Estimates, from a fitted model

# ML-estimated compression modulus [GPa]; ML-estimated θ_D [kelvins]; ML-estimated average atomic volume [Å³]; ML-estimated tensile modulus [GPa]
Ti3BiO: 130 287 15.73 140
Ca3CdSe4: 53 266 25.6 71
ErOs4P12: 196 487 15.26 260
La4Gd6Si7O29: 133 442 12.74 150
Y3NiF11: 94 449 12.59 120
monoclinic BeH2SO5 (C2/c, monoclinic): 35.2 485 9.78 63
Ag2VSiO5: 99 342 12.09 90
Nb6Br11: 23.4 175 25.8 37
Ir0.4Ru0.6: 325 474 13.75 480
C12Cl10O: 10.5 192 17.80 11
CeCoAl5: 98 455 17.77 160
caesium cadmium triiodide: 13.7 106 42.2 17
SmIn2P3: 72 294 23.8 90
Fe0.17Hf0.94Ge0.06Se2: 56 215 23.6 70
CaSiSb2: 44.2 214 28.6 46
orthorhombic LuGaO3 (Pnma, orthorhombic): 195 481 11.10 240